Surrogate-model predictions

Compound & Space group & System & Method & Migration barrier [eV] \\
\hline
germanium & Fd-3m & Vac_Ge-mediated Te_Ge diffusion, diamond-cubic, q = 0 & surrogate r²SCAN & 1.26 \\
InGaAs2 & P-4m2 & Hf migration by the interstitial mechanism, ordered zinc-blende, charge 0 & ML-predicted r²SCAN & 1.19 \\
zirconia & P42/nmc & Vac_O-mediated S_O diffusion, tetragonal, q = +2 & surrogate r²SCAN & 1.6 \\
germanium dioxide & P3121 & I_i diffusion, α-quartz, q = -1 & ML-predicted HSE06 & 0.36 \\
tungsten diselenide & P63/mmc & Si_i diffusion, bulk 2H, q = 0 & ML-r²SCAN & 1.03 \\
disilicon dinitride oxide & Cmc21 & Vac_N-mediated C_N diffusion, orthorhombic, q = -2 & estimated HSE06 & 4.64 \\
titanium dioxide & I41/amd & Fe_i diffusion, anatase, q = 0 & ML-predicted HSE06 & 0.67 \\
GaP & F-43m & As migration by the interstitial mechanism, zinc-blende, charge 0 & ML-estimated r²SCAN & 0.56 \\
SiC & P63mc & Cd migration by the vacancy mechanism, 4H, on C's site, paired with a vacancy of C, charge 0 & ML-estimated HSE06 & 5.06 \\
lithium tantalate & R3c & interstitial vanadium diffusion, rhombohedral, q = +5 & surrogate r²SCAN & 3.04 \\
Si & Fd-3m & Cd migration by the interstitial mechanism, diamond-cubic, charge 0 & surrogate r²SCAN & 0.86 \\
alumina & R-3c & Vac_O-mediated As_O diffusion, corundum, q = +3 & ML-estimated HSE06 & 2.63 \\